ML-r2SCAN+rVV10 with HSE06 band edges predicts that NiAl(110) on SnO2(110) (rutile structure) has an n-type barrier height of -0.32 eV.
ML-r2SCAN+rVV10 with HSE06 band edges gives a ruthenium aluminide (110) coating on rhombohedral oxyfluoride-structured yttrium oxyfluoride (0001) an n-type barrier height of 3.03 eV.
ML-r2SCAN+rVV10 with HSE06 band edges predicts that a tungsten(110) coating on wurtzite-structured zinc oxide (11−20) has an n-type barrier height of -0.21 eV.
ML-r2SCAN+rVV10 with HSE06 band edges gives Cu(001) on Li2SiO3(100) (lithium metasilicate structure) an n-type barrier height of 3.16 eV.
ML-r2SCAN+rVV10 with HSE06 band edges gives a vanadium(110) coating on silica(001) (α-cristobalite type) an n-type barrier height of 2.88 eV.
ML-r2SCAN+rVV10 with HSE06 band edges predicts that a zinc(0001) coating on olivine-structured beryllium aluminate (101) has an n-type barrier height of 4.16 eV.
ML-r2SCAN+rVV10 with HSE06 band edges gives a platinum(111) coating on carbon(111) (diamond type) an n-type barrier height of 3.94 eV.
ML-r2SCAN+rVV10 with HSE06 band edges predicts that an iron(110) coating on scheelite-structured strontium molybdate (001) has an n-type barrier height of 0.86 eV.
ML-r2SCAN+rVV10 with HSE06 band edges gives a platinum(001) coating on antifluorite-structured sodium oxide (110) an n-type barrier height of 1.25 eV.
ML-r2SCAN+rVV10 with HSE06 band edges gives a lead(111) coating on monoclinic tungsten trioxide-structured tungsten trioxide (010) an n-type barrier height of 0.09 eV.
ML-r2SCAN+rVV10 with HSE06 band edges predicts that a cobalt aluminide (110) coating on wolframite-structured zinc tungstate (010) has an n-type barrier height of 0.45 eV.
ML-r2SCAN+rVV10 with HSE06 band edges predicts that a nickel monoaluminide (110) coating on Sn-terminated orthorhombic perovskite-structured strontium stannate (010) has an n-type barrier height of 0.58 eV.
ML-r2SCAN+rVV10 with HSE06 band edges gives a CuPd(110) coating on orthorhombic perovskite-structured lanthanum gallate (120) an n-type barrier height of 2.79 eV.
ML-r2SCAN+rVV10 with HSE06 band edges predicts that a chromium(110) coating on paratellurite-structured tellurium dioxide (101) has an n-type barrier height of 1.63 eV.
ML-r2SCAN+rVV10 with HSE06 band edges predicts that a vanadium(110) coating on orthorhombic perovskite-structured yttrium orthoaluminate (100) has an n-type barrier height of 2.53 eV.
ML-r2SCAN+rVV10 with HSE06 band edges predicts that an aluminum(001) coating on lithium niobate-structured lithium tantalate (10−10) has an n-type barrier height of 0.65 eV.
ML-r2SCAN+rVV10 with HSE06 band edges predicts that an antimony(0001) coating on B-type pentoxide-structured tantalum pentoxide (100) has an n-type barrier height of 0.59 eV.
ML-r2SCAN+rVV10 with HSE06 band edges predicts that TiAl(101) on SiO2(101) (α-cristobalite structure) has an n-type barrier height of 3.28 eV.
ML-r2SCAN+rVV10 with HSE06 band edges predicts that a CuPd(110) coating on rutile-structured zinc fluoride (100) has an n-type barrier height of 1.66 eV.
ML-r2SCAN+rVV10 with HSE06 band edges predicts that Hf(0001) on LaPO4(010) (monazite structure) has an n-type barrier height of 2.64 eV.
ML-r2SCAN+rVV10 with HSE06 band edges gives a rhodium(001) coating on valentinite-structured antimony trioxide (100) an n-type barrier height of 1.60 eV.
ML-r2SCAN+rVV10 with HSE06 band edges predicts that NiAl(110) on CeO2(110) (fluorite structure) has an n-type barrier height of 0.72 eV.
ML-r2SCAN+rVV10 with HSE06 band edges predicts that a zinc(0001) coating on rock salt-structured strontium oxide (001) has an n-type barrier height of 2.18 eV.
ML-r2SCAN+rVV10 with HSE06 band edges gives an iridium(001) coating on orthorhombic perovskite-structured lanthanum gallate (120) an n-type barrier height of 2.82 eV.
ML-r2SCAN+rVV10 with HSE06 band edges gives a titanium aluminide (101) coating on orthorhombic perovskite-structured yttrium orthoaluminate (100) an n-type barrier height of 2.71 eV.
ML-r2SCAN+rVV10 with HSE06 band edges gives a copper(001) coating on X2 oxyorthosilicate-structured yttrium orthosilicate (001) an n-type barrier height of 3.19 eV.
ML-r2SCAN+rVV10 with HSE06 band edges predicts that a tantalum(110) coating on sinoite-structured disilicon dinitride oxide (010) has an n-type barrier height of 3.69 eV.
ML-r2SCAN+rVV10 with HSE06 band edges gives a zinc(0001) coating on M′-fergusonite-structured yttrium tantalate (010) an n-type barrier height of 1.04 eV.
ML-r2SCAN+rVV10 with HSE06 band edges gives Cu3Au(111) on ThO2(110) (fluorite structure) an n-type barrier height of 3.48 eV.
ML-r2SCAN+rVV10 with HSE06 band edges predicts that a rhodium(001) coating on Sn-terminated orthorhombic perovskite-structured calcium stannate (010) has an n-type barrier height of 1.72 eV.
ML-r2SCAN+rVV10 with HSE06 band edges predicts that a cobalt(0001) coating on hafnium oxide (−111) (baddeleyite type) has an n-type barrier height of 2.09 eV.
ML-r2SCAN+rVV10 with HSE06 band edges gives a ruthenium(0001) coating on silicon carbide (110) (zinc blende type) an n-type barrier height of 0.75 eV.